* Zr2Si–ZnO (0001) interface: ML-r2SCAN with HSE06 band edges (remark: this method failed a lab check) electron barrier height -0.54 eV
* LiSr3TaO6 (lithium strontium tantalum oxide) (R-3c): ML-hybrid DFT (HSE06) predicted energy gap 5.44 eV
* Cr(HFeO4)2·H2O (P21/c): ML-r2SCAN+rVV10 me* 10.9 m₀
* Th15Sn5P16Se3S (Immm): ML-DFT (r2SCAN) electrical resistivity at 300 K 33.6 μΩ cm
* body-centered cubic Ni, Rh in dilute solid solution: ML-DFT (r2SCAN) impurity solution energy relative to its pure element 0.21 eV
* SnSiN2 (Pna21): ML-HSE06+D3 formation energy from the elements -0.57 eV/atom
* Ti3Mn4Ga2Si3C(100) (Fd-3m): ML-DFT-PBEsol γ_surf 2.36 J/m²
* In0.25Ga0.75As0.5P0.5–AlP heterointerface, pseudomorphic on GaAs(001): ML-HSE06 with spin–orbit coupling (remark: this method failed a lab check) CBO (AlP − In0.25Ga0.75As0.5P0.5) -0.37 eV
* Fe6Ag3TePd5 (I4/mmm): ML-DFT (r2SCAN) predicted energy gap 0.00 eV
* Cs2Mg2P2Se6 (C2/m): ML-GW (G0W0 from r2SCAN) predicted energy gap 3.50 eV
* CuAu (101) on a Pt2Si (100) substrate: ML-r2SCAN+rVV10 (remark: this method failed a lab check) interfacial work of separation 2.72 J/m²
* LuN (100) (Fm-3m) on a MoP (10-10) (P-6m2) substrate: ML-r2SCAN+rVV10 (remark: this method failed a lab check) interfacial work of separation 1.22 J/m²